Q: What does ML-HSE06 hybrid DFT give for ordered Si0.5Sn0.5PO4 in C2/m?
A: The ion-clamped dielectric constant is 3.15.

Task: estimate the ML-HSE06 hybrid DFT result for SmTaON2 in P1.
Answer: ion-clamped dielectric constant 7.53

Q: What does ML-HSEsol give for Zn5SbIrSe5S4 in P-1?
A: The ion-clamped dielectric constant is 7.56.

Q: What does ML-r2SCAN meta-GGA give for SrGa2I7 in Pnna?
A: The high-frequency dielectric constant ε_∞ (r2SCAN) is 4.16.

Q: What does ML-r2SCAN meta-GGA give for ordered Mg1.6Zn2.4Se3O in I-42m?
A: The high-frequency dielectric constant ε_∞ (r2SCAN) is 5.12.

Task: estimate the ML-r2SCAN meta-GGA result for C6H8BKN4 in Cmc21.
Answer: ion-clamped dielectric constant 2.46

Task: estimate the ML-r2SCAN meta-GGA result for NaBaNdWO6 in F-43m.
Answer: ion-clamped dielectric constant 4.27

Q: What does ML-r2SCAN meta-GGA give for Cu2MgGeSe2S2 in C2?
A: The ion-clamped dielectric constant is 8.2.

Task: estimate the ML-r²SCANh result for Rb2Ge6S13 in C2/m.
Answer: ion-clamped dielectric constant 4.36

Task: estimate the ML-HSE06 hybrid DFT result for Cd2H2IBrO2 in P63mc.
Answer: ion-clamped dielectric constant 3.80

Task: estimate the ML-HSE06 hybrid DFT result for Cs3SrCd2F9 in P-3m1.
Answer: ion-clamped dielectric constant 2.29

Task: estimate the ML-r2SCAN meta-GGA result for Ba3Ga10GeO20 in C2/m.
Answer: high-frequency dielectric constant ε_∞ (r2SCAN) 3.45

Q: What does ML-r²SCANh give for AuScSnS3 in Cmcm?
A: The ion-clamped dielectric constant is 10.2.

Q: What does ML-HSE06 hybrid DFT give for Mo12Pb7SeO32 in P21?
A: The ion-clamped dielectric constant is 5.65.

Task: estimate the ML-HSE06 hybrid DFT result for Mg3InP3 in Pnma.
Answer: ion-clamped dielectric constant 9.0

Q: What does ML-r2SCAN meta-GGA give for ZnGeAsP in I212121?
A: The high-frequency dielectric constant ε_∞ (r2SCAN) is 11.7.

Q: What does ML-r²SCAN and r²SCAN+rVV10 give for ordered Zn2Ga3Se5.5S0.5 in P2?
A: The ion-clamped dielectric constant is 6.78.

Task: estimate the ML-r²SCAN+U and HSE06 result for SrScF5 in C2/c.
Answer: ion-clamped dielectric constant 2.13

Q: What does ML-r2SCAN meta-GGA give for MgGa9ZrO15(BO3) in Cmcm?
A: The ion-clamped dielectric constant is 3.68.

Task: estimate the ML-r²SCANh result for Er(OH)3 in P63/m.
Answer: ion-clamped dielectric constant 3.05

Q: What does ML-r2SCAN meta-GGA give for Cu2ZnSiSe4 in I-4?
A: The high-frequency dielectric constant ε_∞ (r2SCAN) is 8.4.

Q: What does ML-r²SCANh give for ZnGa2SnN4 in Pm?
A: The ion-clamped dielectric constant is 5.81.

Q: What does ML-r2SCAN meta-GGA give for In2SnTe4 in I-4?
A: The high-frequency dielectric constant ε_∞ (r2SCAN) is 10.9.

Q: What does ML-HSE06 hybrid DFT give for Ca2YScO5 in Cmc21?
A: The ion-clamped dielectric constant is 3.66.